Estimates, from a fitted model

# ML-estimated formation enthalpy per atom [eV per atom]
Mg5Al3H19 | -0.15
Ba7Mn6 | 0.07
TbAsSe<sub>4</sub> | -0.91
NaFeH<sub>2</sub>CO<sub>5</sub> | -1.54
CeTiO<sub>4</sub> | -3.55
Re2WSe2O16 | -1.32
MnSi<sub>2</sub> (manganese disilicide) | -0.28
SmSeCl | -2.36
Ni<sub>2</sub>Bi<sub>3</sub> | -0.04
K<sub>2</sub>LiClO | -1.84
TlI<sub>3</sub> (thallium triiodide) | -0.34
Co<sub>7.9</sub>Mo<sub>5.1</sub> | -0.03
Te<sub>0.79</sub>Se<sub>0.21</sub> | -0.03
Mn<sub>3</sub>Si<sub>2</sub> | -0.38
P<sub>2</sub>Te<sub>3</sub> | 0.04
K2NaGdCl6 | -2.41